# Machine-learning estimates for real and hypothetical materials

Crystal  Method  Remark  Threshold voltage shift ΔVth [V]
amorphous SiO2/HfO2 gate stack with 3.6×10¹⁴ cations/cm² in its PaO_x dipole layer  ML-DFT (r2SCAN)  a learned potential made the glass; this method failed a lab check; the HfO2 is largely crystalline  -0.213
a-SiO2/(Ti,Ac)Ox/a-HfO2 (Ti:Ac = 75:25 in the interlayer)  ML-DFT (r2SCAN)  a learned potential made the glass; this method failed a lab check; the HfO2 is largely crystalline  -0.238
amorphous SiO2/HfO2 with an oxide layer of 50% Ge and 50% Sm  ML-DFT (r2SCAN)  a learned potential made the glass; this method failed a lab check; the HfO2 is largely crystalline  -0.263
a-SiO2/(Lu,Ce)Ox/a-HfO2 (Lu:Ce = 75:25 in the interlayer)  ML-DFT (r2SCAN)  a learned potential made the glass; this method failed a lab check; the HfO2 is largely crystalline  -0.321
amorphous SiO2/HfO2 with an oxide layer of 50% Sc and 50% Tb  ML-DFT (r2SCAN)  a learned potential made the glass; this method failed a lab check; the HfO2 is largely crystalline  -0.279
amorphous SiO2/HfO2 with an oxide layer of Tm  ML-DFT (r2SCAN)  a learned potential made the glass; this method failed a lab check; the HfO2 is largely crystalline  -0.244
a-SiO2/(Te,Eu)Ox/a-HfO2 (Te:Eu = 75:25 in the interlayer)  ML-DFT (r2SCAN)  a learned potential made the glass; this method failed a lab check; the HfO2 is largely crystalline  -0.751
a-SiO2/(Ba,Li)Ox/a-HfO2 (Ba:Li = 75:25 in the interlayer)  ML-DFT (r2SCAN)  a learned potential made the glass; this method failed a lab check; the HfO2 is largely crystalline  -1.304
a-SiO2/(Sc,Y)Ox/a-HfO2 (Sc:Y = 75:25 in the interlayer)  ML-DFT (r2SCAN)  a learned potential made the glass; this method failed a lab check; the HfO2 is largely crystalline  -0.188
a-SiO2/(Sc,Sm)Ox/a-HfO2 (Sc:Sm = 75:25 in the interlayer)  ML-DFT (r2SCAN)  a learned potential made the glass; this method failed a lab check; the HfO2 is largely crystalline  -0.225
a-SiO2/(Ba,B)Ox/a-HfO2 (Ba:B = 50:50 in the interlayer)  ML-DFT (r2SCAN)  a learned potential made the glass; this method failed a lab check; the HfO2 is largely crystalline  -0.967
amorphous SiO2/HfO2 stack with an oxide layer whose cations are 50% magnesium and 50% zirconium at a combined areal density of 3.6×10¹⁴ cm⁻²  ML-DFT (r2SCAN)  a learned potential made the glass; this method failed a lab check; the HfO2 is largely crystalline  -0.186